Estimated by a model fitted to DFT

According to ML-predicted HSE06 hybrid DFT, the complex formed by Na on the Al site and Sn on the Al site in alpha-Al2O3 [R-3c] has an association energy (Na_Al′′ + Sn_Al′ -> (Na_Al–Sn_Al)′′′, > 0 is attractive) of -0.49 eV.

At the estimated HSE06 hybrid DFT level, the complex formed by a C-on-Si antisite and Sc on the C site in 4H-SiC [P63mc] shows an association energy (neutral pair from neutral constituents, > 0 is attractive) of 2.37 eV.

According to ML-HSE06 hybrid DFT, Se on O's site next to Y on Hf's site in monoclinic HfO2 [P21/c] has an association energy (Se_O^•••••• + Y_Hf′ -> (Se_O–Y_Hf)^•••••, > 0 is attractive) of 1.65 eV.

According to ML-predicted HSE06 hybrid DFT, Fe on Ga's site next to Mn on Ga's site in wurtzite GaN [P63mc] has an association energy (E_F at midgap, > 0 is attractive) of 0.22 eV.

According to surrogate HSE06 hybrid DFT, the complex formed by Ti on the Al site and W on the Al site in wurtzite AlN [P63mc] has an association energy (neutral pair from neutral constituents, > 0 is attractive) of 0.62 eV.